Task: estimate the ML-r2SCAN result for Mn2Pd (I4/mmm, No. 139).
Answer: ωp 3.79 eV